Estimated by a model fitted to DFT

Calculations on a nearest-neighbor La_{Hf}–Mo_{Hf} pair in o-HfO2 (Pca2_1) with ML-hybrid DFT (HSE06) yield a pair binding energy for EF at midgap (energy released on pairing) of 0.37 eV.

Calculations on a nearest-neighbor La_{Ga}–F_{i} pair in GaN with ML-estimated hybrid DFT (HSE06) yield a pair binding energy for EF at midgap (energy released on pairing) of 0.73 eV.

With ML-hybrid DFT (HSE06), we obtain for a nearest-neighbor La_{Al}–Sr_{Al} pair in AlN a pair binding energy for La_{Al}⁰ + Sr_{Al}⁻¹ → (La_{Al}-Sr_{Al})⁻¹ (energy released on pairing) of 0.06 eV.

With ML-predicted hybrid DFT (HSE06), we obtain for a nearest-neighbor Li_{Zr}–P_{Zr} pair in monoclinic O2Zr a pair binding energy for Li_{Zr}⁺¹ + P_{Zr}⁺¹ → (Li_{Zr}-P_{Zr})⁺² (energy released on pairing) of 0.86 eV.